Surrogate-model predictions

| Crystal | Theory | Remark | Work of separation [J/m²] |
|---|---|---|---|
| monoclinic bismuth vanadate (11-1) covered by orthorhombic titanium monosilicide (001) | estimated r²SCAN+rVV10 | this method failed a lab check: work of separation | 1.57 |
| sodium (110) bonded to N-ended molybdenum mononitride (11−20) | estimated r²SCAN+rVV10 | this method has passed no lab check, and failed one on pairs that react | 1.49 |
| cubic cesium hydride (100) covered by fcc aluminum (110) | estimated r²SCAN+rVV10 | this method failed a lab check: work of separation | 0.48 |
| cubic TmAu (100) covered by rhombohedral diyttrium carbide (10-14) | estimated r²SCAN+rVV10 | - | 2.36 |
| P63/mmc Zn(0001) on P63/mcm Zr5Si3(0001) | estimated r²SCAN+rVV10 | - | 2.77 |
| trigonal SrGeTeO6 (0001) covered by α-V2C (010) | estimated r²SCAN+rVV10 | this method failed a lab check: work of separation | 1.16 |
| CuZn (110) bonded to B-ended dimolybdenum boride (001) | estimated r²SCAN+rVV10 | this method has passed no lab check, and failed one on pairs that react | 3.16 |
| orthorhombic potassium aurate (001) covered by hexagonal Ti2InN (10-10) | estimated r²SCAN+rVV10 | this method failed a lab check: work of separation | 0.25 |
| rhombohedral germanium telluride (11-20) covered by rhombohedral LiPb (11-20) | estimated r²SCAN+rVV10 | this method failed a lab check: work of separation | 0.64 |
| I41md NbAs(101) on P63mc InN(0001)A | estimated r²SCAN+rVV10 | this method failed a lab check: work of separation | 3.19 |
| β-Ta2N (11-2-1) covered by rock-salt holmium arsenide (100) | estimated r²SCAN+rVV10 | - | 2.22 |
| I4/mmm NbPd3(001) on R-3m RbLaO2(10-14) | estimated r²SCAN+rVV10 | this method failed a lab check: work of separation | 1.8 |
| monoclinic Pt3Si (11-1) covered by tetragonal tantalum dioxide (110) | estimated r²SCAN+rVV10 | - | 1.66 |
| orthorhombic Zr3AlN (010) covered by B2 PrMg (100) | estimated r²SCAN+rVV10 | - | 2.46 |
| hexagonal manganese antimonide (10-10) covered by cubic SrTl (110) | estimated r²SCAN+rVV10 | - | 1.49 |
| tetragonal tin (110) covered by tetragonal tantalum dioxide (100) | estimated r²SCAN+rVV10 | - | 0.44 |